Approximate values from a learned model for real and hypothetical materials:

compound, symmetry, functional, direct absorption onset at α = 10 μm⁻¹ [eV]
TmTeCl, P63mc, ML-r2SCAN+rVV10 shifted to the HSE06 gap, 3.35
LiBaSbS4, "I41/acd, No. 142", ML-r2SCAN shifted to the HSE06 gap, 3.64
LiTlTiCl6, "C2221, No. 20", ML-r2SCAN+rVV10 shifted to the HSE06 gap, 3.05
Mg3TiO4, "P2/c, No. 13", ML-r2SCAN+U shifted to the HSE06 gap, 3.42